Surrogate-model predictions

estimated r²SCAN+rVV10 gives LaCuO₂(112̄0)/RbSmO₂(0001) an ideal work of separation of 0.34 J/m^2.

estimated r²SCAN+rVV10 gives Pm-3m ScPt3(100) on P-3m1 Sc2C(10-10) an ideal work of separation of 3.65 J/m^2.

estimated r²SCAN+rVV10 predicts that NaInSe₂(011̄2)/MgI₂(0001) has an ideal work of separation of 0.17 J/m^2.

estimated r²SCAN+rVV10 predicts that TiB₂(101̄2)/Ti(0001) has an ideal work of separation of 5.51 J/m^2.

estimated r²SCAN+rVV10 gives monoclinic HfO₂(111)/BiCuS₂(001) an ideal work of separation of 0.66 J/m^2.

estimated r²SCAN+rVV10 predicts that AuSn₄(110)/BaZrO₃(100) (remark: this method failed a lab check: work of separation) has an ideal work of separation of 0.71 J/m^2.

estimated r²SCAN+rVV10 predicts that orthorhombic BaTiO₃(100)/Na₄OI₂(001) has an ideal work of separation of 0.37 J/m^2.

estimated r²SCAN+rVV10 predicts that P63/mmc Co(0001) on P6/mmm SrAg5(0001) has an ideal work of separation of 2.52 J/m^2.

estimated r²SCAN+rVV10 predicts that Cs(100)/Ca₄Al₆O₁₃(100) (remark: this method failed a lab check: work of separation) has an ideal work of separation of 0.53 J/m^2.

estimated r²SCAN+rVV10 predicts that FeNi₃(110)/MgWO₄(110) (remark: this method failed a lab check: work of separation) has an ideal work of separation of 1.54 J/m^2.

estimated r²SCAN+rVV10 predicts that Mg₂Sn(111)/LiI(111) has an ideal work of separation of 0.46 J/m^2.

estimated r²SCAN+rVV10 gives PtTe(0001)/TaSi₂(0001) an ideal work of separation of 1.36 J/m^2.